Values estimated by a neural network for materials that may not exist (not simulated directly).

With ML-DFT-r2SCAN, we obtain for Sc2NiPt2P [Ibam] a hyperbolic window width of 0.000 eV.

Calculations on Au$_3$ZnGa$_3$ [No. 160] with ML-DFT-r2SCAN yield a hyperbolic window width of 0.000 eV.